Neural-network predictions for materials that may not exist (not calculations)

KRbBa2La2Al2 (P4/mmm) | ML-r2SCAN | estimated energy gap: 0.00 eV
Be(0001)/LiCl(110) | ML-r2SCAN+rVV10 with HSE06 band edges | electron barrier height: 4.82 eV
amorphous In8Ge8Te74Se10 | ML-r2SCAN+rVV10 (remark: a learned potential made the glass) | mass density (ρ): 5.56 g/cm^3
Sr5Hg3Sb (Cmcm) | ML-r2SCAN+D4 | G: 15.9 GPa
amorphous B0.89La0.11O1.091N0.273 | ML-r2SCAN with HSE06's shift (remark: a learned potential made the glass; this method failed a lab check) | estimated Tauc gap: 5.53 eV
copper (Cu) (Im-3m), Al at infinite dilution | ML-r2SCAN | solution energy referenced to the solute's elemental chemical potential: -0.73 eV
Gd6TcO12 (R-3) | ML-r2SCAN, quasi-harmonic to first order | direction-averaged linear expansion coefficient αL(300 K) computed with the r2SCAN functional: 8.9 ×10⁻⁶ K⁻¹
P21/c Pt5Se4(001) on Pnnm FeP2(101) | ML-r2SCAN+rVV10 with HSE06 band edges (remark: this method failed a lab check) | electron barrier height: 0.77 eV